Machine-learning estimates, not calculations

surrogate r2SCAN+rVV10 run on monoclinic ZrS₃(001)/rhombohedral NaTmS₂(10-14) interface finished: work of interfacial separation = 0.34 J/m2
surrogate r2SCAN+rVV10 run on monoclinic TaSb₂(20-1)/trigonal SiO₂(10-10) interface (remark: this method failed a lab check: work of separation) finished: work of interfacial separation = 1.51 J/m2